MnCaSiO5 in C2/c / ML-r²SCAN / mean lattice thermal conductivity with one isotope of each element at 300 K by the Boltzmann equation in r2SCAN 5 W/(m K)